Estimated by a model fitted to DFT

Q: What does surrogate HSE06 give for Zn_Si–V_Si pair, q = +2 in 3C-SiC?
A: The migration barrier is 4.89 eV.

Task: estimate the surrogate HSE06 result for migration of interstitial Co in MgO (space group Fm-3m) (rock-salt, charge +2).
Answer: migration barrier 0.53 eV

Task: estimate the ML-predicted r2SCAN result for the Fe_Zn–V_Zn complex [-1] in ZnTe (zinc-blende).
Answer: hopping barrier for long-range diffusion 1.3 eV